Surrogate-model predictions

1. SiC in P63mc, Fe migration by the interstitial mechanism, 4H, charge +1: ML-HSE06 migration barrier 2.31 eV
2. rhombohedral yttrium oxyfluoride, migration of the Sb interstitial, charge state +5: estimated r²SCAN migration barrier 3.04 eV
3. rutile germanium dioxide, migration of the Sb interstitial, charge state +1: estimated r²SCAN migration barrier 1 eV
4. GaSb in F-43m, Ti migration by the interstitial mechanism, zinc-blende, charge +1: ML-estimated r²SCAN migration barrier 1.37 eV